Machine-learning estimates, not calculations

compound; theory; work of separation (WoS) [J/m²]
TaB2(10-11) on YSi(010); ML-r2SCAN+rVV10; 2.53